Estimated by a model fitted to DFT

surrogate r²SCAN+rVV10 gives tetragonal Ti5Te4 (110) grown on trigonal SrZn2As2 (0001) (remark: this method failed a lab check: work of separation) a separation work of 0.66 J m-2.
surrogate r²SCAN+rVV10 gives Pm-3m ScPd3(100) on P63/mcm Zr5Ge3(10-10) a separation work of 4.03 J m-2.